Sc3SnB5 (R-3m) by ML-r²SCAN -> bulk modulus 145 GPa
Hf6PdSe2 (P-62m) by ML-r²SCAN -> bulk modulus 141 GPa
Ba3Lu2Zr2O16 (Fd-3m) by ML-r2SCAN+rVV10 -> bulk modulus 117 GPa
OsMnP (Fdd2) by ML-r²SCAN -> bulk modulus 200 GPa
GeAu4Zn2Al (R-3m) by ML-r²SCAN -> bulk modulus 113 GPa
RhSbSe (P213) by ML-r2SCAN+rVV10 -> bulk modulus 129 GPa
KUSe3 (Pm-3m) by ML-r2SCAN+U -> bulk modulus 51 GPa
Y8NSe3S3 (R-3m) by ML-r²SCAN -> bulk modulus 85 GPa
Li2SnMoSe4 (P21/c) by ML-r2SCAN+rVV10 -> bulk modulus 41 GPa
NaCa2O4 (P21/m) by ML-r2SCAN+U+rVV10 -> bulk modulus 69 GPa
Cs3NbTe4 (Pnma) by ML-r2SCAN+rVV10 -> bulk modulus 13 GPa
LiZn3CeMgCd4As7 (R3m) by ML-r²SCAN -> bulk modulus 61 GPa
Mg3ZnGa (P1) by ML-r²SCAN -> bulk modulus 49 GPa
Th2Co2In (Immm) by ML-r²SCAN -> bulk modulus 94 GPa
CoInSe3 (P-3m1) by ML-r2SCAN+rVV10 -> bulk modulus 42 GPa
PaTiSiSn2Ge (P4/mmm) by ML-GGA-PBEsol -> bulk modulus 109 GPa
NiGaON (Pna21) by ML-r²SCAN -> bulk modulus 152 GPa
ErCuHg (P-62m) by ML-r²SCAN -> bulk modulus 90 GPa
Ti7Nb4MoPd4 (P63/mmc) by ML-r2SCAN+rVV10 -> bulk modulus 171 GPa
Y26Sc2In6GaAg (C2/m) by ML-r²SCAN -> bulk modulus 49 GPa
Re3Ni5Bi3Os13Ru (P63/mcm) by ML-GGA-PBEsol -> bulk modulus 228 GPa
ZnIn2GeAs4 (I-4) by ML-r²SCAN -> bulk modulus 63 GPa
Sr5Sc20Al5Cu3Ni2Bi5 (P1) by ML-r²SCAN -> bulk modulus 56 GPa
CsK2OsO4 (I-4m2) by ML-r²SCAN -> bulk modulus 35 GPa
LaPdCu2 (Pmma) by ML-r2SCAN+rVV10 -> bulk modulus 93 GPa
Ba4Ca2AgAsPt5 (I4122) by ML-r²SCAN -> bulk modulus 55 GPa
Y4GeSi3 (Pmm2) by ML-r²SCAN -> bulk modulus 91 GPa
CrNi3Rh5W4 (P63/mmc) by ML-r²SCAN -> bulk modulus 286 GPa
AlIr5 (Cmmm) by ML-r²SCAN -> bulk modulus 325 GPa
NbYMo2O10 (P-1) by ML-r2SCAN+rVV10 -> bulk modulus 65 GPa
V5Se8 (C2/m) by ML-r²SCAN -> bulk modulus 60 GPa
Ca9Al10Ru12O48 (F222) by ML-r²SCAN -> bulk modulus 165 GPa